Properties predicted by machine learning for materials that may not exist:

At the ML-r2SCAN+rVV10 level, PdGeS4 (space group P2/m, no. 10) shows a θ_Debye of 318 K. According to ML-r2SCAN, AlNi4Ag2Ge8C2 (space group P1, no. 1) has a θ_Debye of 378 K. According to ML-r2SCAN, TiFe2Si9Ni9Ru3 (space group Pm) has a θ_Debye of 524 K. According to ML-r2SCAN, HgF3 (space group R-3, no. 148) has a θ_Debye of 158 K. According to ML-r2SCAN, ErCu4Ga (space group F-43m, no. 216) has a θ_Debye of 335 K. According to ML-r2SCAN, Ti20VGa8Ge3 (space group P-3m1) has a θ_Debye of 467 K. According to ML-r2SCAN, Ru2CrGa (space group Fm-3m) has a θ_Debye of 497 K. At the ML-r2SCAN+rVV10 level, RbAuBr4 (space group P21/c, no. 14) shows a θ_Debye of 115 K. At the ML-r2SCAN+rVV10 level, SrPtSb (space group P63/mmc, no. 194) shows a θ_Debye of 205 K. According to ML-r2SCAN, La2CoRu3Ti4 (space group P-4m2, no. 115) has a θ_Debye of 272 K. According to ML-r2SCAN, Zn5LaP (space group P4/mmm, no. 123) has a θ_Debye of 289 K. According to ML-r2SCAN+rVV10, Cs9SrSn14Br2Cl37 (space group P21, no. 4) has a θ_Debye of 151 K.